Machine-learning estimates, not calculations

film of R-3m LiPb(10-11) on P42/mnm GeO2(100) by ML-r2SCAN+rVV10 (remark: this method failed a lab check: work of separation) → ideal work of separation 1.2 J m-2
film of I41md NbP(101) on Fm-3m CaF2(111) by ML-r2SCAN+rVV10 (remark: this method failed a lab check: work of separation) → ideal work of separation 0.6 J m-2
film of Fm-3m Cu(111) on Cmc21 Gd3GaO6(110) by ML-r2SCAN+rVV10 (remark: this method failed a lab check: work of separation) → ideal work of separation 1 J m-2
film of I4/mmm In(101) on P-6m2 ZrTe(10-11) by ML-r2SCAN+rVV10 → ideal work of separation 1.7 J m-2
P6/mmm TiB2(10-12) on P63/mmc Ti(0001) by ML-r2SCAN+rVV10 → ideal work of separation 5.5 J m-2
Cmcm CaAg(001) on Im-3m Li(100) by ML-r2SCAN+rVV10 → ideal work of separation 1.2 J m-2
Fm-3m PaAs(100) on Pnma SrNbO3(010) by ML-r2SCAN+rVV10 → ideal work of separation 2.3 J m-2
film of Pm-3m NbIr3(110) on Fm-3m LaTe(100) by ML-r2SCAN+rVV10 → ideal work of separation 2.9 J m-2
film of P63mc MoN(10-10) on Pm-3m Cu3Au(100) by ML-r2SCAN+rVV10 → ideal work of separation 3.1 J m-2
film of Cmcm YGe(010) on P42/mnm Ti2N(111) by ML-r2SCAN+rVV10 → ideal work of separation 2.9 J m-2
P4/mmm MnIr(112) on Cmcm Nb2B3(010) by ML-r2SCAN+rVV10 → ideal work of separation 4.2 J m-2
film of P4/nmm SrTiN2(001) on I41/amd In2S3(001) by ML-r2SCAN+rVV10 → ideal work of separation 1 J m-2
film of Pnma IrSi(101) on P63/mmc BN(0001) by ML-r2SCAN+rVV10 (remark: this method failed a lab check: work of separation) → ideal work of separation 0.4 J m-2
P6/mmm HfB2(10-11) on I-42d CuGaTe2(110) by ML-r2SCAN+rVV10 (remark: this method failed a lab check: work of separation) → ideal work of separation 1.5 J m-2
film of Pm-3m Sc3InN(110) on P4/mmm MnIr(110) by ML-r2SCAN+rVV10 → ideal work of separation 3 J m-2
film of Fm-3m ThSe(100) on P3121 BaZnO2(01-12) by ML-r2SCAN+rVV10 (remark: this method failed a lab check: work of separation) → ideal work of separation 1.7 J m-2
Fm-3m Ag(100) on I4/mcm Ba3SiO5(001) by ML-r2SCAN+rVV10 (remark: this method failed a lab check: work of separation) → ideal work of separation 0.7 J m-2
film of R-3m NaInS2(10-14) on Fm-3m CaF2(110) by ML-r2SCAN+rVV10 → ideal work of separation 0.7 J m-2
film of Pna21 BeSiN2(010) on F-43m AlP(110) by ML-r2SCAN+rVV10 → ideal work of separation 1.5 J m-2
film of I4/mcm Mo2B(001) on Fd-3m YPt2(100) by ML-r2SCAN+rVV10 → ideal work of separation 4.1 J m-2
film of Cmcm FeAl6(001) on Pnnm Bi2O2S(110) by ML-r2SCAN+rVV10 (remark: this method failed a lab check: work of separation) → ideal work of separation 1.9 J m-2
film of I-4 Zr3Te(101) on I4/mcm CoSn2(100) by ML-r2SCAN+rVV10 → ideal work of separation 2.6 J m-2
film of Cmcm HfGe2(010) on Fm-3m NiO(100) by ML-r2SCAN+rVV10 (remark: this method failed a lab check: work of separation) → ideal work of separation 1.3 J m-2
film of Pm-3m Ni3Si(111) on C2/m In2Si2O7(010) by ML-r2SCAN+rVV10 (remark: this method failed a lab check: work of separation) → ideal work of separation 2 J m-2
film of P21212 Pd7Se4(010) on I-42d ZnGeP2(100) by ML-r2SCAN+rVV10 (remark: this method failed a lab check: work of separation) → ideal work of separation 1.7 J m-2
Fm-3m Cu(100) on Cmcm ScSi(010) by ML-r2SCAN+rVV10 → ideal work of separation 2.5 J m-2
film of P63/mmc La(0001) on Pm-3m ErMg(100) by ML-r2SCAN+rVV10 → ideal work of separation 1.9 J m-2
film of Pnma Ru4Si3(001) on Fm-3m PtIn2(111) by ML-r2SCAN+rVV10 → ideal work of separation 2.6 J m-2
film of Fm-3m Pt(111) on P63/mcm Y5Si3(0001) by ML-r2SCAN+rVV10 → ideal work of separation 4.1 J m-2
Cmcm NiB(010) on Pnma LaAsTe(001) by ML-r2SCAN+rVV10 (remark: this method failed a lab check: work of separation) → ideal work of separation 1.3 J m-2
film of P21/c ZrO2(110) on R-3 MgPdF6(11-20) by ML-r2SCAN+rVV10 → ideal work of separation 1.3 J m-2
film of P4/nmm SnO(001) on P-3m1 HfSe2(0001) by ML-r2SCAN+rVV10 → ideal work of separation 0.3 J m-2